Surrogate-model predictions

ML-r²SCAN+rVV10 run on bcc W(100) deposited on cubic Fe(100) finished: work of separation = 4.6 J/m²
ML-r²SCAN+rVV10 run on monoclinic LuNbO₄(110) deposited on antiperovskite Na₃OCl(100) finished: work of separation = 1.7 J/m²
ML-r²SCAN+rVV10 run on C15 ScNi₂(100) deposited on cubic InSb(110) (remark: this method failed a lab check: work of separation) finished: work of separation = 2 J/m²
ML-r²SCAN+rVV10 run on cubic RbI(100) deposited on tetragonal WO₃(001) finished: work of separation = 0.2 J/m²
ML-r²SCAN+rVV10 run on tetragonal TiAl₃(001) deposited on tetragonal Cu₂ZnGeS₄(001) (remark: this method failed a lab check: work of separation) finished: work of separation = 2.2 J/m²
ML-r²SCAN+rVV10 run on tetragonal Zr₂Ni(101) deposited on body-centered tetragonal In(101) finished: work of separation = 2.7 J/m²
ML-r²SCAN+rVV10 run on MAX-phase V₂GaC(0001) deposited on cubic PdCu₃(100) finished: work of separation = 4.6 J/m²
ML-r²SCAN+rVV10 run on hexagonal YB₂(101̄1) deposited on tetragonal RuIn₃(001) (remark: this method failed a lab check: work of separation) finished: work of separation = 2.1 J/m²
ML-r²SCAN+rVV10 run on kagome CoSn(101̄0) deposited on bcc Mo(100) finished: work of separation = 4 J/m²
ML-r²SCAN+rVV10 run on WC-type MoP(0001) deposited on orthorhombic CoB(001) finished: work of separation = 5.1 J/m²
ML-r²SCAN+rVV10 run on cubic Mo₃Ga(100) deposited on cubic CoSi(100) finished: work of separation = 3.8 J/m²
ML-r²SCAN+rVV10 run on orthorhombic RbO(011) deposited on rhombohedral SnSb₂Te₄(0001) finished: work of separation = 0.3 J/m²
ML-r²SCAN+rVV10 run on cubic MgAu(110) deposited on orthorhombic AuSn₄(001) finished: work of separation = 1.2 J/m²
ML-r²SCAN+rVV10 run on orthorhombic Ir₂Si(001) deposited on rhombohedral KYS₂(101̄1) (remark: this method failed a lab check: work of separation) finished: work of separation = 1 J/m²
ML-r²SCAN+rVV10 run on hexagonal NiAs(101̄0) deposited on bcc K(100) finished: work of separation = 1.3 J/m²
ML-r²SCAN+rVV10 run on I41/amd Mo2N(101) on P63/mmc Ti3Al(0001) finished: work of separation = 4.5 J/m²
ML-r²SCAN+rVV10 run on hcp Er(0001) deposited on cubic ZrB₁₂(111) finished: work of separation = 4.9 J/m²
ML-r²SCAN+rVV10 run on cubic ScPd₃(110) deposited on hexagonal Zn(0001) finished: work of separation = 3 J/m²
ML-r²SCAN+rVV10 run on AuCu3-type TmIn₃(110) deposited on hexagonal Nb₅N₆(0001) finished: work of separation = 2.4 J/m²
ML-r²SCAN+rVV10 run on CsCl-type LiTl(100) deposited on CsCl-type TlCl(100) (remark: this method failed a lab check: work of separation) finished: work of separation = 0.5 J/m²
ML-r²SCAN+rVV10 run on AgMg(110) on a sinoite-type Si₂N₂O(010) substrate (remark: this method failed its lab check) finished: work of separation = 1.7 J/m²
ML-r²SCAN+rVV10 run on hcp Tl(0001) deposited on L12 ScRh₃(111) finished: work of separation = 2.2 J/m²
ML-r²SCAN+rVV10 run on hexagonal Zr(101̄1) deposited on fcc Au(110) finished: work of separation = 4 J/m²
ML-r²SCAN+rVV10 run on monoclinic CuAl(101̄) deposited on tetragonal MoO₂(100) finished: work of separation = 1.8 J/m²
ML-r²SCAN+rVV10 run on tetragonal NiF₂(100) deposited on orthorhombic perovskite NaMgF₃(001) finished: work of separation = 1.4 J/m²
ML-r²SCAN+rVV10 run on tetragonal FePt(101) deposited on monoclinic As₂Te₃(001) (remark: this method failed a lab check: work of separation) finished: work of separation = 1.7 J/m²
ML-r²SCAN+rVV10 run on hexagonal CuS(0001) deposited on fcc Pt(100) finished: work of separation = 2.3 J/m²
ML-r²SCAN+rVV10 run on hcp Lu(0001) deposited on tetragonal SrNb₄O₆(001) finished: work of separation = 2.3 J/m²
ML-r²SCAN+rVV10 run on tetragonal MoSi₂(001) deposited on orthorhombic W₂C(010) finished: work of separation = 4.5 J/m²
ML-r²SCAN+rVV10 run on P63/mmc Ti2GaC(0001) on P4/nmm CaHCl(001) (remark: this method failed a lab check: work of separation) finished: work of separation = 0.8 J/m²
ML-r²SCAN+rVV10 run on cubic FeNi₃(100) deposited on cubic SrO(100) (remark: this method failed a lab check: work of separation) finished: work of separation = 1.2 J/m²
ML-r²SCAN+rVV10 run on orthorhombic PdSi(011) deposited on cubic LaPd₃(100) finished: work of separation = 3.5 J/m²